Machine-learning estimates, not calculations

## film of Fe3Al(100) on ZnIn2Se4(100)
ML-r²SCAN+rVV10 results
remark: this method failed a lab check: work of separation
work of separation per unit area: 1.74 J/m2

## film of LiTl(111) on Cu(111)
ML-r²SCAN+rVV10 results
work of separation per unit area: 1.84 J/m2

## film of SrTl(111) on NbO(100)
ML-r²SCAN+rVV10 results
work of separation per unit area: 1.89 J/m2

## P-6m2 WC(10-11) on P4/mbm Hf3Si2(110)
ML-r²SCAN+rVV10 results
work of separation per unit area: 4.44 J/m2